Mo3Si on β-Ga2O3(100) | ML-r2SCAN | specific interface energy γi: 1.31 J/m^2
Si(100) contacted by YTe, with As segregation | ML-r2SCAN | specific interface energy γi: 0.22 J/m^2
Ge(111) contacted by Mo₂C | ML-r2SCAN | specific interface energy γi: 1.53 J/m^2
diamond(111) contacted by HfB₂ | ML-r2SCAN | specific interface energy γi: 3.87 J/m^2